# A fitted model's guesses for materials that may not exist

Calculations on LuMgPuO6 (P312, no. 149) with ML-r²SCAN yield a CBM effective mass of 9 m_e.

Calculations on Mg2ScSbN4 (P2/c, no. 13) with ML-r2SCAN+rVV10 yield a CBM effective mass of 0.5 m_e.

Calculations on Cu2ZnF8 (P2_1/c, no. 14) with ML-r²SCAN yield a CBM effective mass of 2.7 m_e.

With ML-r²SCAN, we obtain for Ba2NpTaO6 (C2/m, no. 12) a CBM effective mass of 0.8 m_e.

Calculations on K2Sb (Pnma, no. 62) with ML-r2SCAN+rVV10 yield a CBM effective mass of 0.4 m_e.

Calculations on Re4O9F8 (P-1) with ML-r2SCAN+rVV10 yield a CBM effective mass of 11 m_e.

Calculations on Cs2NiAtO6 (P1) with ML-r2SCAN+U yield a CBM effective mass of 9 m_e.

With ML-r²SCAN, we obtain for NaIO4 (P2_1/c, no. 14) a CBM effective mass of 0.7 m_e.

Calculations on MgIn10O16 (R3m, no. 160) with ML-r²SCAN yield a CBM effective mass of 0.22 m_e.

Calculations on Ca3CoMnO6 (C2/c, no. 15) with ML-r2SCAN+U yield a CBM effective mass of 6 m_e.

Calculations on Ba3MgSn5HgP10 (P2_1/c, no. 14) with ML-r2SCAN+rVV10 yield a CBM effective mass of 0.4 m_e.

With ML-r²SCAN, we obtain for La3IrO6 (R-3, no. 148) a CBM effective mass of 4 m_e.

Calculations on Li7VSn7SeCl22 (Pc, no. 7) with ML-r2SCAN+rVV10 yield a CBM effective mass of 13 m_e.

With ML-r²SCAN, we obtain for CeY2Nb3O12 (C2/c, no. 15) a CBM effective mass of 5 m_e.

Calculations on Sc3Nb3RhIO16 (C2/c) with ML-r²SCAN yield a CBM effective mass of 2.5 m_e.

Calculations on CsTlNa2F6 (Pm-3m) with ML-r²SCAN yield a CBM effective mass of 0.8 m_e.